Estimated by a model fitted to DFT

Calculations on an Os(0001)/B-terminated Ta2B(001) (CuAl2 type) stack with ML-predicted r2SCAN+rVV10 (remark: this method has passed no lab check, and failed one on pairs that react) yield a reversible work per unit area to separate the interface into two free surfaces of 5.66 J/m^2.

With ML-predicted r2SCAN+rVV10, we obtain for I4/mmm In(001) on I41/a SrMoO4(001) (remark: this method failed a lab check: work of separation) a work per unit area to separate the interface into two free surfaces of 0.36 J/m^2.

With ML-predicted r2SCAN+rVV10, we obtain for Y2C3(110)/Rb2O(110) (remark: this method failed a lab check: work of separation) a work per unit area to separate the interface into two free surfaces of 1.39 J/m^2.

With ML-predicted r2SCAN+rVV10, we obtain for Nb5B6(010)/TbZn(100) a work per unit area to separate the interface into two free surfaces of 3.74 J/m^2.